Estimates, from a fitted model

Columns: ML-estimated enthalpy of formation [eV per atom]; ML-estimated volume per atom [Å³]
K4DyRe2Cl15, -1.68 27.7
Cd0.88Zn0.12O, -1.38 12.78
TbBrO, -3.27 20.0
Bi3Pt4, -0.23 20.9
Na4LaBe2F11, -3.54 12.52
Dy2O2(SO4), -3.04 12.06
CrH3, 0.09 6.75
Pm-3m MnFe, -0.02 11.98
CaO2, -2.26 12.15
Pd3PClO4, -1.26 14.44
Cd0.92Ni2.07S3.9Se0.1, -0.47 17.30
Co3As, -0.14 11.95
Hf3Br2, -0.99 23.7
GaOF, -2.61 10.78
O(RbTe)2, -1.05 34.1
Yb2Pb2O7, -2.29 13.36